Surrogate-model predictions

monoclinic Al2O3(100) deposited on monoclinic Pb2O3(10-1) by surrogate r²SCAN+rVV10 → work of separation 0.96 J/m²
cubic Ge(100) deposited on antiferroelectric PbZrO3(100) by surrogate r²SCAN+rVV10 → work of separation 0.69 J/m²
P-31m Ta2N(10-10) on P63/mmc Be(0001) by surrogate r²SCAN+rVV10 → work of separation 3.43 J/m²
B2 PrCd(100) deposited on trigonal SiTe2(01-11) by surrogate r²SCAN+rVV10 → work of separation 2.46 J/m²